# Machine-learning estimates for materials that may not exist

In0.3125Ga0.6875As0.9375Sb0.0625/Al0.6875Ga0.3125As0.625Sb0.375, strained to In0.25Al0.75As (001) was studied in ML-HSE06+SOC (remark: this method failed a lab check), where its band offset VBM(In0.3125Ga0.6875As0.9375Sb0.0625) − VBM(Al0.6875Ga0.3125As0.625Sb0.375) equals 0.0 eV.
Within ML-HSE06, Lu4Si2O7S3 in I4_1/amd is found to have an ε∞ of 4.4.
the Al (100)/phosphorene monolayer junction was studied in ML-r2SCAN+rVV10, where its work of separation without relaxation equals 0.7 J m-2.
Within ML-r2SCAN with HSE06 band edges, PdSn3 on GaSb(110) (remark: this method failed a lab check) is found to have an electron injection barrier of 0.5 eV.
Within ML-r2SCAN+U, BaLuCo4O7 in Cc is found to have an electron effective mass m* of 20 m₀.
Tb_{Ba} in BaB2Se4 in Cccm was studied in ML-r2SCAN+rVV10 with HSE06 band edges (remark: further charges may be stable; 4f levels left out), where its transition level ε(+/0) measured from the VBM equals 2.1 eV.
sodium palladium platinum telluride (Na4PdPtTe4) in Pmc2_1 was studied in ML-r2SCAN+rVV10, where its shear modulus μ equals 11 GPa.
ThN (100) (Fm-3m)/SrMg (100) (Pm-3m) was studied in ML-r2SCAN+rVV10 (remark: this method failed a lab check), where its interface separation energy equals 1.5 J m-2.
LuF3 (lutetium trifluoride) in P-3c1 was studied in ML-r2SCAN, where its mh* equals 5 m₀.
SrCaCo14Pd2Pt in Amm2 was studied in ML-r2SCAN, where its electron-phonon resistivity at 300 K equals 18 uOhm cm.
Within ML-r2SCAN, from the Fermi surface, intermetallic MnCo4 in I4/m is found to have a mean intraband plasma frequency of 6.0 eV.
Within ML-r2SCAN+rVV10, Cr5B3 (112) (I4/mcm)/ZrO2 (110) (Pca2_1) (remark: this method failed a lab check) is found to have an interface separation energy of 2.7 J m-2.